Rough figures, taken from calculations and perturbed at random.

The approximate DFT-r2SCAN result for the E_f^vac of Mo migration by the vacancy mechanism in Ta (Im-3m, bcc, on Ta's site, paired with a vacancy of Ta) is 2.6 eV.
As for Cl as an interstitial at the interface of Al0.5Ga0.5As on GaAs(001) (1.56×10¹⁴ per cm²), the segregation energy from bulk Al0.5Ga0.5As with approximate DFT-r2SCAN comes out at -0.1 eV.
Turning to the La-H pair (La(Zr)–H(i)) in zircon-type ZrSiO4, the approximate DFT-r2SCAN metastable double acceptor level (-/2-) above Ev amounts to 2.50 eV.
The metastable double donor level (2+/+) below Ec for an oxygen–silicon divacancy (VO–VSi) in sinoite (disilicon dinitride oxide) (remark: the host may rearrange around v_O–v_Si(+2); a lower state of v_O–v_Si(+2) may be missing), according to approximate DFT-HSE06, is about 4.15 eV.
Within the approximate HSE06 + spin-orbit coupling approximation, the valence-band offset (first layer minus the second layer) for Ga0.3125Al0.6875As/Ga0.4375Al0.5625As on Al0.6875Ga0.3125As(001) takes the value -0.23 eV.
What does approximate r²SCAN+rVV10 with HSE06 band edges give for the conduction-band offset (top layer minus the bottom layer) of a bilayer with GeSe on top of TiNBr (remark: unreliable, as it has next to no gap)? 1.52 eV.
The approximate DFT-r2SCAN minimum energy found with respect to the nearest pair for charge -1 and defect–defect distance 5.08 Å for the Ta-vacancy pair (TaMo–VS) in 2H-molybdenum disulfide is -0.02 eV.
Here the double donor level (2+/+) above Ev for the Sc-vacancy pair (ScHf–VO) in monoclinic hafnium oxide is given by approximate DFT-HSE06 as about 0.51 eV.
Within the approximate HSE06 + spin-orbit coupling approximation, the conduction-band offset (second layer minus the first layer) for InP0.3125As0.6875/InAs on InAs(001) takes the value -0.32 eV.
This section concerns the C-H pair (C(O)–H(i)) in ordered Hf0.5Zr0.5O2 (Pc, ordered mixed crystal), whose metastable transition level (4+/3+) above Ev in approximate DFT-r2SCAN is about 0.56 eV.
Evaluating the pairing energy (neutral defects, energy cost of separating the pair) for the As-Si pair (AsSi–SiC) in 4H-silicon carbide (remark: As_Si–Si_C(+1) can rearrange into a lower defect; As_Si–Si_C can rearrange into a lower defect) with approximate DFT-HSE06 gives 1.01 eV.
What does approximate DFT-r2SCAN give for the ΔE_seg (bulk Si → interface) of Bi in place of Ge or Si at the interface of Si on Si0.75Ge0.25(001) (0.83×10¹⁴ per cm²) (remark: the alloy is an ordered stand-in)? about 0.0 eV.
